Estimated by a model fitted to DFT

film of Fe (110) on tetragonal zirconia-type ZrO2 (101) by surrogate r2SCAN+rVV10 (remark: this method failed a lab check: a work of adhesion's change between two substrates) -> separation work 1.78 J/m²
P-31m Ta2N(10-10) on R-3m NaHF2(11-20) by surrogate r2SCAN+rVV10 (remark: this method failed a lab check: work of separation) -> ideal work of separation (W_sep) 1.07 J/m²
Cr2AlC (0001) (P6_3/mmc)/Co (10-11) (P6_3/mmc) by surrogate r2SCAN+rVV10 -> ideal work of separation (W_sep) 5.59 J/m²
Mo2C (010) (Pbcn)/Ta2C (0001) (P-3m1) by surrogate r2SCAN+rVV10 -> ideal work of separation (W_sep) 5.33 J/m²
YGe3 (010) (Cmcm)/Ti2C (100) (Fd-3m) by surrogate r2SCAN+rVV10 -> ideal work of separation (W_sep) 2.84 J/m²
TaTe2 (20-1) (C2/m)/FeNi (100) (P4/mmm) by surrogate r2SCAN+rVV10 -> ideal work of separation (W_sep) 1.44 J/m²
MgAg (111) (Pm-3m)/PtTe (0001) (R-3m) by surrogate r2SCAN+rVV10 -> ideal work of separation (W_sep) 1.16 J/m²
SmRh (100) (Pm-3m)/Po (100) (Pm-3m) by surrogate r2SCAN+rVV10 -> ideal work of separation (W_sep) 2.27 J/m²
film of K (110) on Ti-terminated Ti3AlC2 (0001) by surrogate r2SCAN+rVV10 (remark: this method has passed no lab check, and failed one on pairs that react) -> separation work 0.85 J/m²
TbN (100) (Fm-3m)/SrTe (100) (Fm-3m) by surrogate r2SCAN+rVV10 -> ideal work of separation (W_sep) 0.54 J/m²
YFeO3 (100) (Pnma)/CeO2 (110) (Fm-3m) by surrogate r2SCAN+rVV10 -> ideal work of separation (W_sep) 1.65 J/m²
Sc2Se3 (001) (Fddd)/La2TiO5 (100) (Pnma) by surrogate r2SCAN+rVV10 -> ideal work of separation (W_sep) 1.87 J/m²